Predictions of a model fitted to DFT for real and hypothetical materials.

ML-r2SCAN+rVV10 predicts that RuSb2O5 (C2/c) has a modulus of rigidity (G) of 31.0 GPa.

ML-r2SCAN+rVV10 predicts that cubic BaMoO$_3$ (100)/C15 MgCu$_2$ (100) (remark: this method failed a lab check) has a work of separation W$_{sep}$ of 2.03 J m⁻².

ML-HSE06 + SOC predicts that the In$_{0.125}$Ga$_{0.875}$As$_{0.8125}$P$_{0.1875}$/Al$_{0.6875}$In$_{0.3125}$P interface, strained to InP (001) (remark: this method failed a lab check) has a valence band lineup (In$_{0.125}$Ga$_{0.875}$As$_{0.8125}$P$_{0.1875}$ measured from In$_{0.3125}$Al$_{0.6875}$P) of 0.64 eV.

ML-r2SCAN+rVV10 with HSE06 band edges predicts that $\mathrm{Li_{Cd}}$ in rhombohedral CdInAsS (R3m) (in the growth that favours it most) (remark: further charges may be stable) has a defect formation energy E^f for a mid-gap Fermi level of 0.59 eV.

ML-r2SCAN on a learned potential's paths gives C vacancy diffusion in tetragonal Si$_3$C (P-4m2) (path: the easiest) a migration barrier of 2.74 eV.

an ML model of a learned potential gives amorphous Mg56Al17Si14Ta13 oxide a density ρ of 3.90 g cm⁻³.

ML-HSE06 + SOC predicts that In0.6875Ga0.3125As/In0.5Al0.25Ga0.25As on InP(001) (remark: this method failed a lab check) has a valence band lineup (In$_{0.6875}$Ga$_{0.3125}$As measured from In$_{0.5}$Al$_{0.25}$Ga$_{0.25}$As) of 0.18 eV.

ML-DFT-r2SCAN predicts that monoclinic CePr$_6$Ga$_{19}$Cu$_4$Au$_4$ (Cc) has a plasma frequency of 2.58 eV.